- gold iron scandium oxide (Au₂FeScO₄) (space group P-3m1): ML-r²SCAN+U bandgap pressure coefficient α_P -1 meV/GPa
- BiNi2AlP2O10 (space group P21/m): ML-r²SCAN+U bandgap pressure coefficient α_P 11 meV/GPa
- RbLi₃(O₂)₂ (space group C2/m): ML-r²SCAN bandgap pressure coefficient α_P 31 meV/GPa
- cesium dysprosium chloride (Cs₂DyCl₅) (space group Pnma): ML-r²SCAN+rVV10 (remark: 4f levels left out) bandgap pressure coefficient α_P -57 meV/GPa
- AlInTe₂Se (space group C2/m): ML-r²SCAN+rVV10 bandgap pressure coefficient α_P -58 meV/GPa
- potassium strontium gallium oxide (KSrGaO₃) (space group C2/m): ML-r²SCAN bandgap pressure coefficient α_P 60 meV/GPa
- ZrTlSnF12 (space group P213): ML-r²SCAN bandgap pressure coefficient α_P 39 meV/GPa
- potassium lithium silver antimonide (K₄LiAgSb₂) (space group C2/c): ML-r²SCAN bandgap pressure coefficient α_P 127 meV/GPa
- CsWF7 (space group P213): ML-r²SCAN bandgap pressure coefficient α_P 0 meV/GPa
- barium magnesium molybdenum nitride (Ba₂MgMoN₄) (space group Pmmn): ML-r²SCAN bandgap pressure coefficient α_P 11 meV/GPa
- AgFe(PS₄)₂ (space group P-1): ML-r²SCAN+U bandgap pressure coefficient α_P -36 meV/GPa
- cesium technetium oxide (CsTcO₄) (space group Pbcn): ML-r²SCAN+rVV10 bandgap pressure coefficient α_P -28 meV/GPa
- Ba₂HfTe₂S₂ (space group I4/mmm): ML-r²SCAN+rVV10 bandgap pressure coefficient α_P -61 meV/GPa
- magnesium molybdenum selenide (Mg₂MoSe₃) (space group P1): ML-r²SCAN+rVV10 bandgap pressure coefficient α_P -4 meV/GPa
- manganese tin fluoride (MnSn₂F₆) (space group C2/c): ML-r²SCAN+U bandgap pressure coefficient α_P -55 meV/GPa
- Mg3TaCl3 (space group Cmcm): ML-r²SCAN bandgap pressure coefficient α_P 3 meV/GPa
- Sn2H8Co2N8O8 (space group C2/c): ML-r²SCAN+rVV10 bandgap pressure coefficient α_P -46 meV/GPa
- C₁₆H₃₀Cl₂O₄ (space group C2): ML-r²SCAN+rVV10 bandgap pressure coefficient α_P 26 meV/GPa
- Tl₅Se₂Br (space group I4/mcm): ML-r²SCAN+rVV10 bandgap pressure coefficient α_P -147 meV/GPa
- Rb₂BeZnGeSe₅ (space group I-42m): ML-r²SCAN+rVV10 bandgap pressure coefficient α_P -10 meV/GPa
- ZnIn₆HgPb₆S₁₇ (space group P3m1): ML-r²SCAN+rVV10 bandgap pressure coefficient α_P -8 meV/GPa
- thallium titanium sulfide (Tl₂TiS₃) (space group C2/c): ML-r²SCAN+rVV10 bandgap pressure coefficient α_P -117 meV/GPa
- Na2CuAs (space group Cmcm): ML-r²SCAN+rVV10 bandgap pressure coefficient α_P -23 meV/GPa
- Nb₃TlSb₄W₂O₂₃ (space group P-1): ML-r²SCAN bandgap pressure coefficient α_P 2 meV/GPa
- Er₂O₂(SO₄) (space group C2/c): ML-r²SCAN (remark: 4f levels left out) bandgap pressure coefficient α_P 18 meV/GPa
- Sr2MgS3 (space group Pnma): ML-r²SCAN bandgap pressure coefficient α_P -40 meV/GPa
- Lu₂Ge₂O₇ (space group C2/m): ML-r²SCAN bandgap pressure coefficient α_P 33 meV/GPa
- In₅S₅Br (space group Pmn2₁): ML-r²SCAN bandgap pressure coefficient α_P -128 meV/GPa
- C14H8Mn2N12Mo (space group P-1): ML-r²SCAN+rVV10 bandgap pressure coefficient α_P -175 meV/GPa
- magnesium nickel platinum oxide (MgNiPtO₄) (space group Imma): ML-r²SCAN+U bandgap pressure coefficient α_P 1 meV/GPa
- Sr2ZrO2S2 (space group I4/mmm): ML-r²SCAN+rVV10 bandgap pressure coefficient α_P -11 meV/GPa